ML-r2SCAN+rVV10 with HSE06 band edges gives the zinc tin phosphide (110)/magnesium hydride (100) interface a valence band step from MgH2 to ZnSnP2 of 2.44 eV.

ML-r2SCAN+rVV10 with HSE06 band edges gives the strontium chloride (111)/xenon (111) interface, lattice match 3 a valence band step from Xe to SrCl2 of 0.06 eV.

ML-r2SCAN+rVV10 with HSE06 band edges gives P4/nmm WO3(001) on P-421m BaSe3(001) a valence band step from BaSe3 to WO3 of -1.72 eV.

ML-r2SCAN+rVV10 with HSE06 band edges predicts that the sodium peroxide (10-10)/copper gallium sulfide (110) interface has a valence band step from CuGaS2 to NaO of -1.13 eV.

ML-r2SCAN+rVV10 with HSE06 band edges gives the lead telluride (110)/tungsten disulfide (0001) interface a valence band step from WS2 to PbTe of 0.56 eV.

ML-r2SCAN+rVV10 with HSE06 band edges gives the calcium iodide (0001)/Cu2CdSnTe4 (101) interface a valence band step from Cu2CdSnTe4 to CaI2 of -1.87 eV.

ML-r2SCAN+rVV10 with HSE06 band edges predicts that the copper tantalum selenide (110)/digallium pentatelluride (100) interface has a valence band step from Ga2Te5 to Cu3TaSe4 of 0.55 eV.

ML-r2SCAN+rVV10 with HSE06 band edges predicts that the LaCuO2 (01-12)/zinc aluminum selenide (100) interface has a valence band step from ZnAl2Se4 to LaCuO2 of 1.72 eV.